Surrogate-model predictions for known or invented materials

With ML-DFT (r2SCAN), we obtain for AgSbF6 (P-1, triclinic) an energy of zero-point lattice vibrations of 50 meV per atom.

Calculations on Rb2CrOsO6 (I4/mmm, tetragonal) with ML-DFT (r2SCAN) yield an energy of zero-point lattice vibrations of 60 meV per atom.

Calculations on La6YTe8 (Fm-3m) with ML-r2SCAN+rVV10 yield an energy of zero-point lattice vibrations of 18 meV per atom.

Calculations on SrLaGa3O7 (Cmm2) with ML-DFT (r2SCAN) yield an energy of zero-point lattice vibrations of 63 meV per atom.

With ML-r2SCAN+rVV10, we obtain for Mn5Co (P-62m, hexagonal) an energy of zero-point lattice vibrations of 34 meV per atom.

With ML-r2SCAN+rVV10, we obtain for Rb8SeS7 (Pnna) an energy of zero-point lattice vibrations of 23 meV per atom.

With ML-DFT (r2SCAN), we obtain for Hf2Fe3Ge (P63/mmc) an energy of zero-point lattice vibrations of 34 meV per atom.

Calculations on CdSb2O4 (P42/mbc) with ML-DFT (r2SCAN) yield an energy of zero-point lattice vibrations of 55 meV per atom.

With ML-r2SCAN+U, we obtain for SrMnF5 (P212121, orthorhombic) an energy of zero-point lattice vibrations of 49 meV per atom.

With ML-DFT (r2SCAN), we obtain for CaFe2P2O7 (R32) an energy of zero-point lattice vibrations of 82 meV per atom.

With ML-DFT (r2SCAN), we obtain for BiF3 (P63/m, hexagonal) an energy of zero-point lattice vibrations of 40 meV per atom.

With ML-r2SCAN+U, we obtain for MnSn2O2Br2 (C2/m) an energy of zero-point lattice vibrations of 35 meV per atom.

With ML-r2SCAN+rVV10, we obtain for Mg5SSe4 (I4/m) an energy of zero-point lattice vibrations of 33 meV per atom.

With ML-DFT (r2SCAN), we obtain for C26H38N6S2 (P-1, triclinic) an energy of zero-point lattice vibrations of 209 meV per atom.

Calculations on Na6BePb3O10 (P21/c, monoclinic) with ML-DFT (r2SCAN) yield an energy of zero-point lattice vibrations of 56 meV per atom.

Calculations on Sc4Zn3Fe12Ni7O34 (P21, monoclinic) with ML-r2SCAN+U yield an energy of zero-point lattice vibrations of 66 meV per atom.

With ML-DFT (r2SCAN), we obtain for Cu2ZnGeO4 (Pmn21) an energy of zero-point lattice vibrations of 59 meV per atom.

With ML-r2SCAN+U, we obtain for BaTiV2O6 (Cmc21) an energy of zero-point lattice vibrations of 65 meV per atom.

With ML-DFT (r2SCAN), we obtain for Fe2RhBO6 (Pnma, orthorhombic) an energy of zero-point lattice vibrations of 84 meV per atom.

With ML-DFT (r2SCAN), we obtain for LiInS2 (P3m1, trigonal) an energy of zero-point lattice vibrations of 42 meV per atom.

With ML-DFT (r2SCAN), we obtain for SmOF (P4/nmm, tetragonal) an energy of zero-point lattice vibrations of 51 meV per atom.

Calculations on Hf2Zr3Ge3 (Pnnm, orthorhombic) with ML-DFT (r2SCAN) yield an energy of zero-point lattice vibrations of 30 meV per atom.

With ML-DFT (r2SCAN), we obtain for AlVO4 (I41/amd, tetragonal) an energy of zero-point lattice vibrations of 84 meV per atom.

With ML-DFT (r2SCAN), we obtain for MgZn2O3 (P-3m1) an energy of zero-point lattice vibrations of 59 meV per atom.